CaYPtAl (No. 216) / ML-r2SCAN meta-GGA / visible transmittance T_vis at a film thickness of 10 nm 41 %